# Output of a DFT surrogate (not calculations)

Calculations on Co₃Mo₃SiP₂(20-21) [P-62m] with ML-r2SCAN meta-GGA yield an E_vac − E_F of 4.46 eV.

Calculations on Mo₂Nb(114) [I4/mmm] with ML-r2SCAN meta-GGA yield an E_vac − E_F of 3.78 eV.

With ML-r2SCAN meta-GGA, we obtain for Rh₃In₂O₈(001) [C2/m] an E_vac − E_F of 5.31 eV.

Calculations on Cr₂VBe₆Tb₂B₄(01-11) [P3m1] with ML-r2SCAN meta-GGA yield an E_vac − E_F of 3.76 eV.

With ML-r2SCAN+rVV10, we obtain for ReWTi(201) [Cmcm] an E_vac − E_F of 4.48 eV.

Calculations on Ni₇N₄(01-3) [P-1] with ML-r2SCAN meta-GGA yield an E_vac − E_F of 4.96 eV.

With ML-r2SCAN meta-GGA, we obtain for the (401) surface of CaTi2 [C2/m] an E_vac − E_F of 3.02 eV.

With ML-DFT (PBEsol), we obtain for SnHo₃C₄(001) [Immm] an E_vac − E_F of 3.07 eV.

Calculations on Ag₄Cr(100) [I4/m] with ML-r2SCAN meta-GGA yield an E_vac − E_F of 4.15 eV.

With ML-r2SCAN meta-GGA, we obtain for PtGa₃Mn₄(01-18) [R-3m] an E_vac − E_F of 4.48 eV.

Calculations on RhMgSr(213) [I4/mmm] with ML-r2SCAN+rVV10 yield an E_vac − E_F of 2.90 eV.

With ML-RPBE, we obtain for AuPt₂Ni₃(001) [P4/mmm] an E_vac − E_F of 4.84 eV.